Surrogate-model predictions

* GaN (P63mc), Ba migration by the vacancy mechanism, wurtzite, on Ga's site, paired with a vacancy of Ga, charge -4: estimated r2SCAN meta-GGA migration barrier 2.69 eV
* monoclinic ZrO2, Fe diffusing interstitially, charge state +4: surrogate r2SCAN meta-GGA migration barrier 2.72 eV
* zircon-type ZrSiO4, Sn diffusing interstitially, charge state +2: ML-r2SCAN meta-GGA migration barrier 0.73 eV
* β-Ga2O3, Cr diffusing interstitially, charge state +2: estimated HSE06 hybrid DFT migration barrier 0.72 eV